Surrogate-model predictions

formula & space group & case & functional & remark & result \\
\hline
2H-moly disulfide & - & gallium–silicon defect pair (Ga$_\text{Mo}$–Si$_\text{Mo}$) & ML-HSE06 & - & binding energy (positive if they attract) (between neutral defects) 0.47 eV \\
monoclinic hafnium zirconate & No. 7 & indium–silicon defect pair (In$_\text{Zr}$–Si$_\text{Zr}$), an ordered alloy & estimated HSE06 & - & binding energy (positive if they attract) (In_Zr(0) + Si_Zr(+1) → In_Zr–Si_Zr(+1)) 0.43 eV \\
α-quartz SiO2 & P3221 & P on O's site next to Re on Si's site & ML-predicted HSE06 & shallow levels aren't counted & transition level below conduction band (+3/+2) 7 eV \\
garnet Y$_3$Al$_5$O$_{12}$ & - & oxygen-vacancy-assisted migration of oxygen-site iodine, q=+1 & surrogate r2SCAN & - & migration barrier 3.64 eV \\
CuAu-I ordered InGaAs2 & P-4m2 & C on As's site next to interstitial Cr, an ordered alloy & estimated HSE06 & shallow levels aren't counted & transition level above valence band (+1/0) 0.43 eV \\
θ-aluminum(III) oxide & - & migration of the antimony interstitial, q=+1 & ML-predicted HSE06 & - & migration barrier 0.49 eV \\
monoclinic indium gallium zinc oxide & No. 10 & lutetium–vacancy defect pair (Lu$_\text{In}$–V$_\text{Ga}$), an ordered alloy & ML-estimated HSE06 & - & binding energy (positive if they attract) (Lu_In(+1) + v_Ga(0) + h⁺ → Lu_In–v_Ga(+2)) 0.91 eV \\
cubic Sc2O3 & Ia-3 & Zr on Sc's site next to interstitial Fe & ML-HSE06 & - & binding energy (positive if they attract) (Zr_Sc(0) + Fe_i(0) → Zr_Sc–Fe_i(0)) 0.49 eV \\